Calculated results with some random noise added

wurtzite GaN (space group P63mc), S on N's site next to interstitial F
functional: approximate DFT-HSE06
remark: F_i can rearrange into a lower defect
complex binding energy for neutral defects (positive if bound): 3.24 eV

4H-CSi (space group No. 186), defect pair of a beryllium substitutional on silicon and a hydrogen interstitial defect
functional: approximate DFT-HSE06
complex binding energy for Be_Si (q = -1) + H_i (q = +1) -> (Be_Si-H_i) (q = 0) (positive if bound): 2.11 eV

HfO2 (space group Pca21), Ta on Hf's site next to Zr on Hf's site
functional: approximate DFT-HSE06
remark: some electrons of Ta_Hf–Zr_Hf(-5) may be the host's own; Ta_Hf–Zr_Hf(-5) may not be converged; some electrons of Ta_Hf(-4) may be the host's own
complex binding energy for Ta_Hf (q = -4) + Zr_Hf (q = -1) -> (Ta_Hf-Zr_Hf) (q = -5) (positive if bound): 0.06 eV